Surrogate-model predictions

Crystal, Functional, W_sep [J/m2]
Pm-3m Po(100) on Fm-3m PaN(100), ML-estimated r2SCAN+rVV10, 1.64